Predictions of a model fitted to DFT (not simulated directly)

With ML-r²SCAN+rVV10 with HSE06 band edges, we obtain for monoclinic In$_2$Ge$_2$O$_7$(110) contacted by cubic SrHg(111) (remark: this method failed a lab check) an n-type SBH of -0.07 eV. With ML-r²SCAN+rVV10 with HSE06 band edges, we obtain for Fm-3m PtIn2(110) on Pnnm BS(100) (remark: this method failed a lab check) an n-type SBH of 1.19 eV. With ML-r²SCAN+rVV10 with HSE06 band edges, we obtain for hexagonal AlN(0001)B contacted by cubic Ag(111), coincidence cell 2 (remark: this method failed a lab check) an n-type SBH of 3.29 eV. With ML-r²SCAN+rVV10 with HSE06 band edges, we obtain for P63/mmc C(0001) on C2/c SrAl4O7(100) (remark: this method failed a lab check) an n-type SBH of 3.54 eV. With ML-r²SCAN+rVV10 with HSE06 band edges, we obtain for tetragonal Sr$_4$As$_2$O(001) contacted by orthorhombic PtSi(011) (remark: this method failed a lab check) an n-type SBH of 0.63 eV. With ML-r²SCAN+rVV10 with HSE06 band edges, we obtain for hexagonal Si$_3$N$_4$(0001) contacted by cubic LaMg$_3$(110) (remark: this method failed a lab check) an n-type SBH of 3.65 eV. Calculations on P-6m2 MoP(10-10) on Pna21 MgSiN2(010) with ML-r²SCAN+rVV10 with HSE06 band edges (remark: this method failed a lab check) yield an n-type SBH of 2.54 eV. Calculations on orthorhombic FeP$_2$(010) contacted by orthorhombic Ta$_3$S$_2$(010) with ML-r²SCAN+rVV10 with HSE06 band edges (remark: this method failed a lab check) yield an n-type SBH of 0.27 eV. Calculations on Cmcm ScGe2(010) on Fm-3m LiF(100) with ML-r²SCAN+rVV10 with HSE06 band edges (remark: this method failed a lab check) yield an n-type SBH of 4.12 eV. Calculations on Immm Nb3B4(001) on C2/m Ga4GeO8(20-1) with ML-r²SCAN+rVV10 with HSE06 band edges (remark: this method failed a lab check) yield an n-type SBH of 0.46 eV. Calculations on P-421c Pd4Se(100) on Pa-3 MgTe2(100) with ML-r²SCAN+rVV10 with HSE06 band edges (remark: this method failed a lab check) yield an n-type SBH of 1.04 eV. With ML-r²SCAN+rVV10 with HSE06 band edges, we obtain for monoclinic MgV$_2$O$_6$(001) contacted by tetragonal TiAl(101) (remark: this method failed a lab check) an n-type SBH of 0.50 eV. Calculations on trigonal CaMg$_2$As$_2$(10$\bar{1}$1) contacted by hexagonal WC(10$\bar{1}$0) with ML-r²SCAN+rVV10 with HSE06 band edges (remark: this method failed a lab check) yield an n-type SBH of 1.21 eV. With ML-r²SCAN+rVV10 with HSE06 band edges, we obtain for cubic C(100) contacted by tetragonal CuAl$_2$(101) (remark: this method failed a lab check) an n-type SBH of 4.44 eV. With ML-r²SCAN+rVV10 with HSE06 band edges, we obtain for Fm-3m Ir(111) on Pnnm OsAs2(101) (remark: this method failed a lab check) an n-type SBH of 0.61 eV. Calculations on cubic Lu$_2$O$_3$(110) contacted by cubic Ni(110) with ML-r²SCAN+rVV10 with HSE06 band edges (remark: this method failed a lab check) yield an n-type SBH of 2.02 eV. Calculations on an AuSn(0001)/RbLaS₂(101̄4) stack, fit 2 with ML-r²SCAN+rVV10 with HSE06 band edges (remark: this method failed a lab check) yield an n-type SBH of 1.17 eV. Calculations on orthorhombic MgGeN$_2$(100) contacted by tetragonal Hf$_2$Si(101) with ML-r²SCAN+rVV10 with HSE06 band edges (remark: this method failed a lab check) yield an n-type SBH of 1.60 eV. With ML-r²SCAN+rVV10 with HSE06 band edges, we obtain for a V₃B₄(001)/Tl₂PtCl₆(100) stack (remark: this method failed a lab check) an n-type SBH of 0.45 eV. Calculations on tetragonal AlInP$_2$(001) [zincblende (100)] contacted by hexagonal Be(10$\bar{1}$1) with ML-r²SCAN+rVV10 with HSE06 band edges (remark: this method failed a lab check) yield an n-type SBH of 1.24 eV. With ML-r²SCAN+rVV10 with HSE06 band edges, we obtain for tetragonal CuBS$_2$(110) contacted by cubic LaB$_6$(111) (remark: this method failed a lab check) an n-type SBH of 1.18 eV. With ML-r²SCAN+rVV10 with HSE06 band edges, we obtain for tetragonal Ag$_2$BaGeS$_4$(110) contacted by tetragonal Mo$_5$Ge$_3$(110), coincidence cell 2 (remark: this method failed a lab check) an n-type SBH of 0.81 eV. With ML-r²SCAN+rVV10 with HSE06 band edges, we obtain for P-6m2 ZrTe(10-11) on P-3m1 TiS2(0001) (remark: this method failed a lab check) an n-type SBH of 0.22 eV. With ML-r²SCAN+rVV10 with HSE06 band edges, we obtain for Fm-3m VN(100) on Pnma YAlO3(100) (remark: this method failed a lab check) an n-type SBH of 2.95 eV.